Ta₂Pd₃Se₈ in Pbam was studied in ML-HSE06, where its electronic contribution to the dielectric constant equals 11.3.

Copper dissolved at low concentration in Sn in I4₁/amd was studied in ML-r2SCAN, where its heat of solution with respect to the pure elemental solute equals 0.75 eV.

Within ML-r2SCAN, Pt and Mn on each other's sites in MnPt2Cu in F-43m (charge: 0) is found to have a site-exchange energy for two neighboring atoms of 0.57 eV.

P63/mmc Ru(0001) on Pnma SnS(100) was studied in ML-r²SCAN+rVV10 with HSE06 band edges (remark: this method failed a lab check), where its n-type barrier height equals 0.26 eV.